Estimated by a model fitted to DFT

1. P6/mmm LaCu2(10-11) on P63/mmc Ho(10-10): ML-r2SCAN+rVV10 ideal work of separation (W$_{sep}$) 2.36 J/m^2
2. cubic Ca$_3$SnO(110) on top of tetragonal GeO$_2$(110): ML-r2SCAN+rVV10 ideal work of separation (W$_{sep}$) 1.34 J/m^2
3. Ibam V6Si5(110) on Cmc21 Si2N2O(010): ML-r2SCAN+rVV10 (remark: this method failed a lab check: work of separation) ideal work of separation (W$_{sep}$) 2.22 J/m^2
4. trigonal AgScSe$_2$(10$\bar{1}$4) on top of cubic MgSe(100): ML-r2SCAN+rVV10 ideal work of separation (W$_{sep}$) 0.67 J/m^2
5. rhombohedral Zr$_3$O(10$\bar{1}$1) on top of tetragonal ZnGeAs$_2$(100): ML-r2SCAN+rVV10 (remark: this method failed a lab check: work of separation) ideal work of separation (W$_{sep}$) 2.69 J/m^2
6. tetragonal Mo$_2$B(211) on top of tetragonal CuAu(101): ML-r2SCAN+rVV10 ideal work of separation (W$_{sep}$) 3.35 J/m^2
7. cubic HfC(100) on top of tetragonal KAlF$_4$(001): ML-r2SCAN+rVV10 (remark: this method failed a lab check: work of separation) ideal work of separation (W$_{sep}$) 0.22 J/m^2
8. cubic YPt$_3$(110) on top of cubic Ag$_2$O(110): ML-r2SCAN+rVV10 (remark: this method failed a lab check: work of separation) ideal work of separation (W$_{sep}$) 3.13 J/m^2